Estimated by a model fitted to DFT

ZB GaAs, pair made of F incorporated on the As sublattice and Sn incorporated on the Ga sublattice / ML-predicted HSE06 hybrid DFT / Eb (positive = bound) for F_As (q = -2) + Sn_Ga (q = +1) → (F_As–Sn_Ga) (q = -1): 1.49 eV
zinc-blende AlAs (F-43m), Li on Al's site next to Te on As's site / ML-estimated HSE06 hybrid DFT / Eb (positive = bound) for Li_Al (q = -1) + Te_As (q = +1) → (Li_Al–Te_As) (q = 0): 0.87 eV